Task: estimate the ML-r2SCAN+rVV10 with HSE06 band edges result for P-4m2 AlInP2(001) [zincblende (100)] on P63mc ZnS(10-10) [4H polytype].
Answer: ΔE_v (AlInP2 relative to ZnS) 0.73 eV